Estimates, from a fitted model

ML-estimated elastic constant C33 [GPa]
K2Tm3P3S13: 58
Zn0.0006Mg0.0624Zr0.063Al0.874N: 328
SnRb4Te3: 28.2
Zr0.82Ce0.18O2: 272
PdIn5Ce: 122
Zn(TaO2)2: 322
PdSrP: 106
Ba2CO4: 91
Na4Si5O12: 108
TlNa3F6 (I4/mmm, No. 139): 68